# Predictions of a model fitted to DFT for known or invented materials (not simulated directly)

ML-DFT (r2SCAN) run on Tl₂TiO₅ (space group #62) finished: static dielectric constant = 30
ML-DFT (r2SCAN) run on Sc₅AlN₆ (space group #12) finished: static dielectric constant = 61
ML-DFT (r2SCAN) run on Cr₂Fe₁₅Co₄Pd₃ (space group #123) finished: estimated band gap = 0.0 eV
ML-hybrid DFT (HSE06) run on Cs₂Ra₂(CO₃)₃ (space group #84) finished: electronic permittivity = 2.6
ML-optB86b-vdW run on Ir₄Au₂B₃ (space group #38) finished: formation energy = -0.1 eV/atom
ML-DD-RSH-CAM with spin-orbit coupling run on Sn₆GeBr₈ (space group #186) finished: estimated band gap = 2.2 eV
ML-r2SCAN+U run on Mg3TiZr2(PO4)6 (space group R3) finished: hole mass = 8 m_e
ML-DFT (r2SCAN) run on NaMn₂AgS₄O₄ (space group #14) (remark: without LO-TO splitting) finished: highest zone-center phonon = 869 cm-1
ML-r2SCAN+rVV10 run on Sr(111) on LaScO3(010) (orthorhombic perovskite structure) (remark: this method failed a lab check) finished: work of separation = 1.9 J/m²
ML-r2SCAN+rVV10 run on CsPO₂S (space group #2), 300 K finished: isotopically pure lattice thermal conductivity = 0.6 W/(m K)
ML-r2SCAN with HSE06 band edges run on CdTe (110)–TiPt₈ interface (remark: this method failed a lab check) finished: electron barrier = 0.1 eV
ML-HSE06 with spin–orbit coupling run on In₀.₆₂₅Ga₀.₃₇₅P/Al₀.₁₈₇₅Ga₀.₈₁₂₅As₀.₆₂₅P₀.₃₇₅ heterojunction on a (001) GaAs substrate (remark: this method failed a lab check) finished: electron barrier from the first layer into the second = 0.3 eV
ML-DFT (r2SCAN) run on Cu (copper), isolated Ta impurity finished: heat of solution from its element = 1.4 eV
ML-DFT (r2SCAN) run on V₂RhO₃ (space group #63) finished: formation energy = -2.0 eV/atom
ML-hybrid DFT (HSE06) run on amorphous As51Ta49 oxynitride with 22% N (remark: a learned potential made the glass) finished: estimated gap with tail states = 3.3 eV
ML-r2SCAN+rVV10 run on Tl (0001) on a Mo₂B (101) substrate (remark: this method failed a lab check) finished: work of separation = 2.1 J/m²